A machine-learned model estimated all of the following values to approximate the stated functional; they are not calculations or measurements. Some random noise has been added.

The binding energy (positive if they attract) (between neutral defects) that ML-predicted hybrid DFT (HSE06) assigns to an O–Te defect pair (O(i)–Te(O)) in tetragonal SnO is about -0.37 eV.
Here the binding energy (positive if they attract) (between neutral defects) for a nearest-neighbor v(Ge)–Na(i) pair in zinc-blende GeSi (F-43m, ordered alloy structure) is given by ML-predicted hybrid DFT (HSE06) as about 1.3 eV.
For the pairing energy (> 0 is attractive) for neutral defects of the complex formed by fluorine substituting for oxygen and tellurium substituting for oxygen in rutile O2Ti (P42/mnm), ML-predicted hybrid DFT (HSE06) yields -0.3 eV.
Evaluating the relaxed work of adhesion for La2SiO5(100) coated with Rh(111), with an amount of carbon equivalent to 0.53 ML at the boundary (remark: not checked against measurements) with ML-predicted DFT (r2SCAN) gives 0.8 J/m2.
For a system consisting of the Rh(111)/Pt-ended PtCoO2(0001) junction incorporating nitrogen impurities at 6.3e14 cm⁻² (remark: not checked against measurements), the ML-predicted DFT (r2SCAN) separation energy per unit area (after relaxation, impurity kept on the side that minimizes the energy) is 3.8 J/m2.
With ML-predicted DFT (r2SCAN), the work of separation after relaxation for α-cristobalite-type SiO2(101) covered first with oxygen at 0.75 monolayer coverage and then with Pd(111) (remark: not checked against measurements) is 0.0 J/m2.
Note on Li on Si's site next to P on Si's site in diamond cubic Si (Fd-3m): binding energy Eb for neutral pair from neutral constituents (energy cost of separating the pair) with ML-predicted hybrid DFT (HSE06) is about 2.42 eV.
This section concerns the Al_Si substitutional defect at the plane of contact between amorphous Y2Zr2O7 and Si3Ge(001) (remark: an idealized interface; a learned potential made the glass), whose segregation energy (final minus initial energy as the dopant leaves the semiconductor interior for the best interface site) in ML-predicted DFT (r2SCAN) is about -1.3 eV.
Q: What is the ML-predicted DFT (r2SCAN) relaxed separation energy per unit area for Pb(111) deposited over 6.5 magnesium atoms per square nanometre on NaCl(001) (remark: not checked against measurements)? A: about 0.2 J/m2.
Entry for the first-neighbour pair formed by substitutional hafnium on the W site and an adsorbed zinc atom in WS2 monolayer (remark: all defects neutral): ML-predicted hybrid DFT (HSE06) pairwise binding energy = 2.0 eV.
